{"compound": "Sc4Mn3Zn5Ga2Rh5", "space_group": "P3m1", "method": "ML-DFT (r2SCAN)", "estimated E_gap [eV]": 0.00}
{"compound": "Li2Be2SiSe3S2", "space_group": "C2", "method": "ML-DFT (r2SCAN)", "shear modulus G [GPa]": 30.3}
{"compound": "amorphous Pr0.7Si0.3O1.65 gate dielectric on InP", "method": "ML-r2SCAN with hybrid band edges, after melting in r2SCAN", "remark": "this method failed a lab check; 4f levels left out", "electron injection barrier [eV]": 2.87}
{"compound": "O10P2Sr2Te(1 0 0) slab", "space_group": "No. 2", "system": "from the bulk band edges", "method": "ML-DFT (r2SCAN)", "VBM depth below vacuum [eV]": 6.86}
{"compound": "ordered Mg0.125Zn0.875S", "space_group": "No. 148", "system": "neutral zinc monovacancy, Zn-rich chemical potentials", "method": "ML-DFT (r2SCAN)", "formation energy [eV]": 4.28}
{"compound": "Cs2NaAl3F12", "space_group": "R-3m", "method": "ML-DFT (r2SCAN)", "bulk modulus B [GPa]": 50.5}
{"compound": "Sc3FeO", "space_group": "P4/mbm", "system": "(100) surface", "method": "ML-DFT (r2SCAN)", "electron work function [eV]": 2.80}
{"compound": "2L-SbBr2", "method": "ML-r2SCAN+rVV10", "remark": "this method failed a lab check", "interfacial work of separation [J/m²]": 0.198}
{"compound": "NiGa on GaN(000-1)", "method": "ML-DFT (r2SCAN)", "γ_int [J/m²]": 1.41}
{"compound": "Hf17.4Si10.3Mg5.3Al2.5O64.5 glass", "method": "ML-r2SCAN with HSE06's shift", "remark": "a learned potential made the glass; this method failed a lab check", "estimated Tauc bandgap E_g [eV]": 5.87}
{"compound": "P4Se8Si", "space_group": "No. 5", "method": "ML-r2SCAN+rVV10", "bulk modulus B [GPa]": 19.7}
{"compound": "Zr2SbPd3P4", "space_group": "P-4m2", "method": "ML-DFT (r2SCAN)", "estimated E_gap [eV]": 0.00}
{"compound": "Cu3Rh8", "space_group": "No. 166", "method": "ML-DFT (r2SCAN)", "estimated E_gap [eV]": 0.00}
{"compound": "largely disordered CaZr deposited on amorphous HfO2, with 7 interfacial O atoms per nm²", "method": "ML-DFT (r2SCAN)", "remark": "a learned potential made the glass; this method failed a lab check", "WF_eff [eV]": 3.31}
{"compound": "Ca0.5Pb0.5GeO3–LaAlO3 heterointerface grown on Ba0.5Sr0.5HfO3(001)", "method": "an ML model of a dielectric-dependent hybrid + spin-orbit coupling", "remark": "this method failed a lab check", "valence band discontinuity ΔE_v (positive if higher in Ca0.5Pb0.5GeO3) [eV]": 0.68}
{"compound": "Cs3O4Ta", "space_group": "No. 2", "method": "ML-r2SCAN+rVV10", "E_f [eV atom⁻¹]": -2.46}
{"compound": "Si17.9B9.1Nb6.7O66.3 glass", "method": "ML-DFT (r2SCAN)", "remark": "a learned potential made the glass", "total dielectric constant (electronic + ionic)": 5.40}
{"compound": "Pb(001) coating on Y2O3(110)", "method": "ML-r2SCAN+rVV10 with HSE06 band edges", "electron Schottky barrier [eV]": 2.40}
{"compound": "CTe3Zr5", "space_group": "No. 12", "method": "ML-DFT (r2SCAN)", "free-carrier plasma frequency [eV]": 2.19}
{"compound": "C18H8B2N4O4", "space_group": "No. 2", "method": "ML-r2SCAN+rVV10", "bulk modulus B [GPa]": 16.4}
{"compound": "KTlMnO2", "space_group": "Cccm", "method": "ML-hybrid DFT (HSE06)", "electronic dielectric constant": 5.01}
{"compound": "Ca2HfO6Si", "space_group": "No. 14", "method": "ML-hybrid DFT (HSE06)", "electronic dielectric constant": 3.69}
{"compound": "ScGa2 on Ga2AsP(110)", "method": "ML-DFT (r2SCAN)", "γ_int [J/m²]": 0.52}
{"compound": "BiGeS4", "space_group": "P21/c", "system": "(100) surface", "method": "ML-DFT (r2SCAN)", "E_surf [J/m²]": 0.11}